Estimates for ideal, clean interfaces

At the ML-predicted r²SCAN+rVV10 level, Fm-3m Al(111) on I4/mmm Ba4Sb2O(001) (remark: this method failed a lab check: work of separation) shows an interfacial work of separation of 0.94 J m-2.
According to ML-predicted r²SCAN+rVV10, P63/mmc TiSe(10-10) on I4/mmm WSi2(001) has an interfacial work of separation of 1.49 J m-2.
According to ML-predicted r²SCAN+rVV10, a film of Y₃Ge₅ (001) on Ni₃Se₂ (101̄1) has an interfacial work of separation of 1.62 J m-2.
According to ML-predicted r²SCAN+rVV10, a film of MnIr (110) on ZnAs (001) (remark: this method failed a lab check: work of separation) has an interfacial work of separation of 2.5 J m-2.
According to ML-predicted r²SCAN+rVV10, a film of HfSi₂ (001) on PbO (100) (remark: this method failed a lab check: work of separation) has an interfacial work of separation of 0.51 J m-2.
At the ML-predicted r²SCAN+rVV10 level, a film of Na (111) on SiO₂ (101) (I4̄2d) (remark: this method failed a lab check: work of separation) shows an interfacial work of separation of 2.43 J m-2.
According to ML-predicted r²SCAN+rVV10, a film of InGaAs₂ (100) [zincblende (110)] on NaInSe₂ (112̄0) has an interfacial work of separation of 0.9 J m-2.
According to ML-predicted r²SCAN+rVV10, I4/mmm SrGa4(101) on P63/mmc Sm(0001) has an interfacial work of separation of 2.24 J m-2.
According to ML-predicted r²SCAN+rVV10, a film of Ni₃S₂ (011̄2) on Pt₅Se₄ (001) has an interfacial work of separation of 1.62 J m-2.
At the ML-predicted r²SCAN+rVV10 level, a film of Ta₃Al₂C (110) on Sr₃SiO (100) (remark: this method failed a lab check: work of separation) shows an interfacial work of separation of 2.05 J m-2.
At the ML-predicted r²SCAN+rVV10 level, Nb(110) on Ca-ended CaSnO3(010) (orthorhombic perovskite structure) (remark: this method failed a lab check: a work of adhesion's change between two substrates) shows an interfacial work of separation of 1.66 J m-2.
According to ML-predicted r²SCAN+rVV10, a film of Al (100) on Cu₃NbS₄ (100) (remark: this method failed a lab check: work of separation) has an interfacial work of separation of 1 J m-2.
At the ML-predicted r²SCAN+rVV10 level, a film of NdGa₂ (101̄2) on hexagonal C (0001) shows an interfacial work of separation of 0.62 J m-2.
According to ML-predicted r²SCAN+rVV10, a film of YAg (111) on LaNi₂ (111) has an interfacial work of separation of 2.66 J m-2.
At the ML-predicted r²SCAN+rVV10 level, Fm-3m CsF(100) on P4/nmm ThOSe(001) shows an interfacial work of separation of 0.29 J m-2.
At the ML-predicted r²SCAN+rVV10 level, Pb(001) on SrO-ended SrTiO3(001) (cubic perovskite structure) (remark: this method failed a lab check: a work of adhesion's change between two substrates) shows an interfacial work of separation of 0.4 J m-2.